Q: What does ML-r2SCAN+rVV10 give for amorphous Si71B17Bi12 oxide (remark: a learned potential made the glass)?
A: The mass density is 2.9 g/cm^3.

Q: What does ML-r2SCAN with HSE06's shift give for amorphous Te0.83Ge0.17O2 (remark: a learned potential made the glass; this method failed a lab check)?
A: The estimated Tauc-plot optical bandgap is 3.7 eV.

Task: estimate the ML-r2SCAN meta-GGA result for LaTi on an amorphous hafnium oxide substrate (remark: a learned potential made the glass).
Answer: work per unit area to separate the interface without relaxation 3.2 J m-2

Q: What does ML-r2SCAN with HSE06's shift give for amorphous Te37Ge32Se31 (remark: a learned potential made the glass; this method failed a lab check)?
A: The estimated Tauc-plot optical bandgap is 0.8 eV.

Q: What does ML-r2SCAN+U give for Al1 Ga1 La1 O6 Sm1 (No. 7)?
A: The effective mass of holes is 2.7 m_0.

Task: estimate the ML-r2SCAN meta-GGA result for intermetallic Sr2GaIn6 (No. 164).
Answer: intraband plasma frequency 4.8 eV

Task: estimate the ML-GGA-PBEsol result for InNi2PdAu2 (Cmcm).
Answer: incompressibility 170 GPa

Q: What does ML-r2SCAN with hybrid band edges give for the amorphous Al0.7Ga0.3O1.5/1L-MoTe2 interface (remark: a learned potential made the glass; this method failed a lab check)?
A: The conduction band discontinuity (Al0.7Ga0.3O1.5 minus MoTe2) is 0.7 eV.

Task: estimate the ML-HSE06 hybrid DFT result for yttrium indium aluminum nitride (Y4InAl3N8) (No. 152) (remark: without LO-TO splitting).
Answer: highest-frequency Γ mode without LO–TO splitting 828 cm-1

Q: What does ML-evGW0 give for Ge1 In2 Mg1 N4 (No. 31)?
A: The estimated band gap is 2.5 eV.

Q: What does ML-r2SCAN+D3 give for amorphous S39Sb24Si23Ga14 (remark: a learned potential made the glass)?
A: The formation energy per atom is -0.3 eV/atom.

Task: estimate the ML-r2SCAN with HSE06's shift result for amorphous Te43S37Ge12P8 (remark: a learned potential made the glass; this method failed a lab check).
Answer: estimated Tauc-plot optical bandgap 0.9 eV

Task: estimate the ML-HSE06 hybrid DFT result for Co on K's site in K4BaV2S8 (Ibam) (remark: further charges may be stable).
Answer: (0/−) defect level above the top of the valence band 2.4 eV

Task: estimate the ML-r2SCAN meta-GGA result for zirconium molybdenum carbide (Zr2MoC3) (No. 194).
Answer: estimated band gap 0.0 eV

Q: What does ML-r2SCAN+rVV10 give for magnesium gallium chloride (MgGa2Cl8) (No. 15)?
A: The effective mass of holes is 8 m_0.

Task: estimate the ML-r2SCAN meta-GGA result for the (0001) Ba1 Bi1 Ca1 O6 P1 surface (No. 146).
Answer: surface energy 0.7 J m-2